Compound, Symmetry, Functional, Predicted VBM–CBM gap [eV]
Ag2CuGeSe4, #82, ML-r2SCAN, 0.0
Sr2CdN2, #139, ML-r2SCAN, 0.6
Sr4ZnRe2Se12, #166, ML-r2SCAN, 0.0
Zr3Ga, #86, ML-r2SCAN, 0.0
KNaAl2O4, R-3m, ML-r2SCAN+rVV10, 5.2
ScMnNb2, #123, ML-r2SCAN, 0.0
Y5Hf8V15B16, #69, ML-r2SCAN, 0.0
ScTiBiP2Se8, #2, ML-r2SCAN, 1.0